ML-HSE gives Pb$_{4}$Bi$_{2}$SrSe$_{9}$ in I4/m, tetragonal a predicted E$_{gap}$ of 0.9 eV.
ML-HSE predicts that La4BiSe2S in Imma has a predicted E$_{gap}$ of 0.0 eV.
ML-HSE predicts that NiLa2Te4 in Pnma has a predicted E$_{gap}$ of 0.7 eV.
ML-HSE predicts that KRbNa2Se2 in P4mm has a predicted E$_{gap}$ of 3.0 eV.
ML-HSE gives Cs2TlCd2F7 in I4/mmm a predicted E$_{gap}$ of 5.4 eV.
ML-HSE gives Ba$_{2}$SiSb$_{2}$As$_{2}$ in C2/c, monoclinic a predicted E$_{gap}$ of 0.7 eV.
ML-GW (G0W0@r²SCAN) predicts that In$_{2}$PbO$_{4}$ in Pnma, orthorhombic has a predicted E$_{gap}$ of 3.4 eV.
ML-HSE gives Rb3LiAu6Se5 in Cc a predicted E$_{gap}$ of 2.7 eV.
ML-HSE predicts that Ho$_{4}$TeH$_{4}$S$_{3}$O$_{20}$ in P$\bar{1}$, triclinic (remark: 4f levels left out) has a predicted E$_{gap}$ of 5.6 eV.
ML-HSE predicts that V$_{2}$MnTe$_{6}$ in C2/m, monoclinic has a predicted E$_{gap}$ of 0.0 eV.
ML-HSE predicts that Gd$_{2}$BaKONI$_{4}$ in C2/m, monoclinic has a predicted E$_{gap}$ of 2.9 eV.
ML-HSE predicts that Ta2AlPd3SeS4 in F-43m has a predicted E$_{gap}$ of 0.0 eV.
ML-GW (G0W0@r²SCAN) predicts that ScGaAg$_{2}$S$_{4}$ in I$\bar{4}$, tetragonal has a predicted E$_{gap}$ of 3.0 eV.
ML-HSE gives aluminium oxyiodide in Pca2$_{1}$, orthorhombic a predicted E$_{gap}$ of 3.0 eV.
ML-HSE gives PdMn$_{2}$ScN$_{4}$ in Pnnm, orthorhombic a predicted E$_{gap}$ of 0.0 eV.
ML-HSE gives SnSr$_{4}$Se$_{5}$ in I4, tetragonal a predicted E$_{gap}$ of 2.4 eV.
ML-HSE gives C$_{6}$H$_{7}$Cl$_{2}$As in P$\bar{1}$, triclinic a predicted E$_{gap}$ of 4.2 eV.
ML-HSE predicts that Se$_{26}$H$_{8}$Cl$_{2}$N$_{4}$S$_{4}$ in C2/c, monoclinic has a predicted E$_{gap}$ of 1.4 eV.
ML-HSE gives Sc3Te4 in P42/mnm a predicted E$_{gap}$ of 0.0 eV.
ML-HSE predicts that AgGa5Se5S3 in P-43m has a predicted E$_{gap}$ of 1.6 eV.
ML-HSE gives As$_{2}$InO$_{4}$F in I$\bar{4}$m2, tetragonal a predicted E$_{gap}$ of 3.8 eV.
ML-HSE predicts that Ag2InSbS4 in Pmn21 has a predicted E$_{gap}$ of 1.9 eV.
ML-DD-RSH-CAM with spin-orbit coupling predicts that YbAgHfO4 in P4/nmm has a predicted E$_{gap}$ of 4.6 eV.
ML-HSE predicts that DyLiRb$_{2}$Br$_{6}$ in Fm$\bar{3}$m, cubic (remark: 4f levels left out) has a predicted E$_{gap}$ of 5.4 eV.
ML-HSE gives Au$_{2}$Cu$_{2}$ZnF$_{13}$ in Immm, orthorhombic a predicted E$_{gap}$ of 0.9 eV.
ML-DD-r²SCANH with spin-orbit coupling gives HgAg$_{2}$GeS$_{4}$ in Pna2$_{1}$, orthorhombic a predicted E$_{gap}$ of 1.7 eV.
ML-HSE predicts that CuS$_{3}$ in Pc, monoclinic has a predicted E$_{gap}$ of 1.1 eV.
ML-evGW0 predicts that Al3GaGe2O10 in Pm-3m has a predicted E$_{gap}$ of 6.1 eV.
ML-HSE gives MgMn3Te8 in R-3m a predicted E$_{gap}$ of 0.0 eV.
ML-DD-r²SCANH predicts that NiCu$_{2}$Sc$_{3}$O$_{9}$ in P$\bar{3}$c1, trigonal has a predicted E$_{gap}$ of 0.7 eV.
ML-HSE predicts that PaH$_{2}$P$_{2}$O$_{6}$ in P$\bar{3}$m1, trigonal has a predicted E$_{gap}$ of 3.5 eV.
ML-HSE predicts that La$_{6}$TeSe$_{2}$S$_{3}$ in C2/m, monoclinic has a predicted E$_{gap}$ of 0.0 eV.